crystal; symmetry; theory; ρ_calc [g/cm3]
Au2MnZrO6; R3; ML-r2SCAN+U; 8.6
Sc2CuSi; Amm2; ML-r2SCAN meta-GGA; 4.2